A fitted model's guesses for possibly hypothetical materials (not simulated directly)

- AuLaBaGeSi2 (space group Fmmm, orthorhombic): ML-r2SCAN meta-GGA elastic tensor component C13 43 GPa
- Co7Ge4 (space group P-6m2): ML-r2SCAN meta-GGA elastic tensor component C13 103 GPa
- nickel iridium oxide Ni2IrO4 (space group P4/nmm, tetragonal): ML-r2SCAN meta-GGA elastic tensor component C13 153 GPa
- CaLa2Ga (space group Cmcm): ML-r2SCAN meta-GGA elastic tensor component C13 22 GPa
- V2Ni2SbAsO12 (space group Cm): ML-r²SCAN+U elastic tensor component C13 83 GPa
- Pb4AsSe3 (space group Pm): ML-r²SCAN+rVV10 elastic tensor component C13 27 GPa
- hafnium zirconium germanide HfZrGe2 (space group P6_3/mcm, hexagonal): ML-r2SCAN meta-GGA elastic tensor component C13 78 GPa
- Sr3Ca3La4Pd14 intermetallic (space group R-3m, rhombohedral): ML-r2SCAN meta-GGA elastic tensor component C13 52 GPa
- Sr3Ir2N2 (space group I4/mmm): ML-r2SCAN meta-GGA elastic tensor component C13 35 GPa
- GeV2MoO10 (space group P4/n, tetragonal): ML-r²SCAN+U elastic tensor component C13 19 GPa
- barium calcium palladium antimonide Ba2CaPd3Sb4 (space group P-4m2, tetragonal): ML-r²SCAN+rVV10 elastic tensor component C13 52 GPa
- α-bismuth stannate (space group Cc, monoclinic): ML-r2SCAN meta-GGA elastic tensor component C13 83 GPa